compound & symmetry & case & functional & formation energy [eV] \\
\hline
tetragonal Mo$_4$Nb$_5$Si$_4$ & I4/m & neutral silicon-site vacancy, at the Si-rich extreme & ML-r²SCAN & 3.91 \\
Sr2ZnWO6 & P21/c & neutral Sr vacancy, Sr-rich & ML-r2SCAN+U & 9.68 \\
Cu2CdSnTe4 & Pmn21 & neutral Cu vacancy, Cu-rich & ML-r²SCAN & 0.16 \\
orthorhombic Re$_3$B$_4$ & Immm & neutral boron-site vacancy, at the B-rich extreme & ML-r²SCAN & 0.75 \\